At the ML model of a dielectric-dependent hybrid with spin–orbit coupling level, β-Al0.5In0.25Ga1.25O3/β-AlIn0.25Ga0.75O3 on β-Al1.5In0.25Ga0.25O3(010) (remark: this method failed a lab check) shows a ΔE_v (β-Al₀.₅In₀.₂₅Ga₁.₂₅O₃ relative to β-AlIn₀.₂₅Ga₀.₇₅O₃) of 0.20 eV.
At the ML model of a dielectric-dependent hybrid with spin–orbit coupling level, SrZr0.75Sn0.25O3/PbHfO3 on KNbO3(001) (remark: this method failed a lab check) shows a ΔE_v (SrZr₀.₇₅Sn₀.₂₅O₃ relative to PbHfO₃) of -1.27 eV.
At the ML-r²SCAN level, tetragonal Ti₂OsIr₂Ge₂ [I4̄2d, #122] shows a bulk modulus B of 225 GPa.
At the ML-HSE06 level, the (01-15) surface of Ca4ZnSe5 [R-3m] (from the bulk band edges) shows an ionisation energy of 5.18 eV.
According to ML-r²SCAN, Y3Pt2Ag3 [I-4] has a r2SCAN plasma frequency of 3.04 eV.
At the ML-HSE06 with spin–orbit coupling level, Al0.25Ga0.75N/In0.0625Ga0.9375N on GaN(10−10) (remark: this method failed a lab check) shows a ΔE_v (Al₀.₂₅Ga₀.₇₅N relative to In₀.₀₆₂₅Ga₀.₉₃₇₅N) of -0.22 eV.
At the ML-r²SCAN level, monoclinic Na₂Er₂O(BO₃)₂ [P2₁/c, #14] shows a conduction-band effective mass of 0.56 mₑ.
According to ML-r²SCAN with HSE06's shift, amorphous Si0.59Mg0.18Na0.14Ga0.09OxNy (N/(N+O) = 0.38) (remark: a learned potential made the glass; this method failed a lab check) has an estimated E_g (Tauc) of 4.73 eV.
According to ML-r²SCAN+rVV10, orthorhombic BaSc₂S₄ [Cmcm, #63] (T = 300 K) has a lattice contribution to thermal conductivity in the isotopically pure limit of 3.3 W/(m·K).
At the ML-r²SCAN+rVV10 level, the (102) surface plane of tetragonal Cd₄MnTeSe₄ [I4̄, #82] shows a γ_surf of 0.49 J/m².
According to ML-r²SCAN, Li4PtGeO6 [C2] (remark: without LO-TO splitting) has a highest optical phonon frequency at Γ of 651 cm^-1.
According to ML-HSE06, orthorhombic CuSbS₃ [Cmcm, #63] has a formation enthalpy of -0.14 eV atom⁻¹.
According to ML-r²SCAN, amorphous Si72Al20Zr8 oxynitride with 85% N (remark: a learned potential made the glass) has a DC dielectric constant of 9.9.
According to an ML model of a dielectric-dependent hybrid with spin–orbit coupling, the La₀.₅Y₀.₅ScO₃/LaYO₃ heterojunction on Ba₀.₅Sr₀.₅TiO₃(001) (remark: this method failed a lab check) has a ΔE_v (La₀.₅Y₀.₅ScO₃ relative to LaYO₃) of 0.04 eV.
According to ML-r²SCAN, trigonal BaSbVO₆ [P312, #149] has a modulus of rigidity of 36.5 GPa.
At the ML-HSE06 level, Mn on Ni's site in MgNiO2 [Cmcm] (remark: further charges may be stable) shows a charge-state transition level (0/-1) referenced to the VBM of 3.63 eV.
At the ML-r²SCAN level, the (210) surface plane of cubic Cs₂KRuF₆ [Fm3̄m, #225] shows an ionisation energy of 3.22 eV.
According to ML-r²SCAN+U, cubic Sn₂Ru₂S₇ [Fd3̄m, #227] has a modulus of rigidity of 52 GPa.
According to ML-r²SCAN+rVV10, the (001) surface of InSb3O6 [P21] has an ionisation energy of 5.71 eV.
According to ML-r²SCAN+rVV10 with HSE06 band edges, a Li₂Se (110) [Fm3̄m]/RuAl₂ (101) [Fddd] stack has a ΔE_v (Li₂Se relative to RuAl₂) of -2.60 eV.
At the ML model of a learned potential level, gallium-tin-tellurium glass (29 at.% Ga, 6 at.% Sn and 65 at.% Te) shows a mass density ρ_m of 5.34 g cm⁻³.
At the ML-r²SCAN level, monoclinic Y₂Ge₂O₇ [P2₁/m, #11] shows a r2SCAN-calculated ε_inf of 3.36.
At the ML-r²SCAN+U level, rhombohedral CaNi₃(PbO₃)₄ [R32, #155] (T = 300 K) shows a lattice contribution to thermal conductivity in the isotopically pure limit of 3.3 W/(m·K).
At the ML-r²SCAN level, orthorhombic YGa₃O₆ [Pbca, #61] shows a r2SCAN-calculated ε_inf of 3.87.
At the ML-r²SCAN+rVV10 level, ITO glass (Sn:In = 84:16) (remark: a learned potential made the glass) shows an energy of formation from the elements of -1.74 eV atom⁻¹.
According to ML-r²SCAN, monoclinic Na₆Ag₉Sb₅O₂₀ [P2₁/m, #11] (remark: without LO-TO splitting) has a highest optical phonon frequency at Γ of 703 cm^-1.
At the ML-r²SCAN level, a single silicon impurity atom in tetragonal Sn [I4₁/amd, #141] shows a heat of solution with respect to the pure elemental solute of 0.95 eV.
According to an ML model of a dielectric-dependent hybrid with spin–orbit coupling, the LaSc₀.₅In₀.₅O₃/Ba₀.₅Sr₀.₅ZrO₃ heterojunction on PbSnO₃(001) (remark: this method failed a lab check) has a ΔE_c (Ba₀.₅Sr₀.₅ZrO₃ relative to LaSc₀.₅In₀.₅O₃) of -1.35 eV.
According to ML-r²SCAN+rVV10, single-layer MoSSe (Se side down) supported on RhTe₂ has an unrelaxed work of adhesion of 0.32 J/m².
At the ML-r²SCAN level, the a-SiO₂/a-HfO₂ interface with Ba–La oxide interlayer (cation ratio 75:25) (remark: a learned potential made the glass; this method failed a lab check; the HfO2 is largely crystalline) shows a ΔVt of -1.213 V.
At the ML-r²SCAN level, orthorhombic Y₃Mg₂RhPt₂Pb [Amm2, #38] shows a plasma frequency ω_p of 3.29 eV.
According to ML-r²SCAN+rVV10, LaB₆ (111) with a Cr (110) overlayer (remark: this method failed a lab check) has an interfacial work of separation of 2.96 J/m².